These calculated values have been blurred a little, so none is exact

Al2O3 (C2/m), interstitial Ta diffusion, θ-phase, charge +2, unpaired electrons: 1 by approximate HSE06 -> diffusion barrier (along [0 0 1]) 1.69 eV
LiTaO3 (R3c), Sn_int in charge state +4, rhombohedral by approximate r2SCAN (remark: In r2SCAN the search met a form with two or more host atoms on other elements' sites, 2.0 eV under the path's top) -> long-range migration barrier (in all three dimensions) 4.18 eV